Output of a DFT surrogate (not calculations).

Crystal  Space group  Method  Remark  Result
film of Au3Cu on ZnO(000-1)  -  ML-r2SCAN with HSE06 band edges  this method failed a lab check  n-SBH 0.9 eV
rhombohedral Ba3Gd4O9 (barium gadolinium oxide)  R32  ML-DFT (r2SCAN)  -  high-frequency relative permittivity 4.1